Estimates for ideal, clean interfaces

ML-estimated r²SCAN+rVV10 gives P63/mmc Lu(10-11) on P63/mcm Y5Si3(10-10) a work of separation (WoS) of 2.53 J/m2.
ML-estimated r²SCAN+rVV10 gives Au(111) on Mo5Si3(101) (W5Si3 structure) (remark: this method has passed no lab check, and failed one on pairs that react) an interfacial cleavage energy of 2.74 J/m2.
ML-estimated r²SCAN+rVV10 gives P4/mmm CuAu (110)/Pnma IrGe (001) a work of separation (WoS) of 2.5 J/m2.
ML-estimated r²SCAN+rVV10 predicts that Na (110) deposited on rutile-structured GeO2 (101) (remark: this method failed a lab check: a work of adhesion's change between two substrates) has an interfacial cleavage energy of 2.66 J/m2.
ML-estimated r²SCAN+rVV10 gives Fm-3m InTe(111) on Pm-3m YAg(100) a work of separation (WoS) of 2.6 J/m2.
ML-estimated r²SCAN+rVV10 gives P6_3/mmc Ti3Al (0001)/R-3m Bi4Se3 (0001) a work of separation (WoS) of 2.55 J/m2.
ML-estimated r²SCAN+rVV10 predicts that I4_1/a AgTcO4 (101)/C2/c BiVO4 (11-1) has a work of separation (WoS) of 0.99 J/m2.
ML-estimated r²SCAN+rVV10 predicts that F-43m NiMnSb(100) on F-43m ZnSe(100) (remark: this method failed a lab check: work of separation) has a work of separation (WoS) of 1.66 J/m2.